According to ML-HSE06, I<sub>Te</sub> in BaCaTe<sub>4</sub> (P4/nbm) (remark: further charges may be stable) has an acceptor ionization energy (0/-1) of 0.27 eV.
At the ML-r2SCAN level, Ti<sub>7</sub>Nb<sub>3</sub>V<sub>11</sub> (Fm-3m) shows a Drude plasma frequency of 2.53 eV.
At the ML-r²SCAN with HSE06 band edges level, S on Al's site in CdAl2S4 (Fd-3m) (remark: further charges may be stable) shows a transition level ε(+1/0) measured from the VBM of 1.61 eV.
According to an ML model of a dielectric-dependent hybrid+SOC, the NaTaO<sub>3</sub>/Ba<sub>0.5</sub>Pb<sub>0.5</sub>Sn<sub>0.25</sub>Ti<sub>0.75</sub>O<sub>3</sub> heterojunction on NdGaO<sub>3</sub>(001) (remark: this method failed a lab check) has an E<sub>v</sub>(NaTaO<sub>3</sub>) - E<sub>v</sub>(Ba<sub>0.5</sub>Pb<sub>0.5</sub>Sn<sub>0.25</sub>Ti<sub>0.75</sub>O<sub>3</sub>) of -1.28 eV.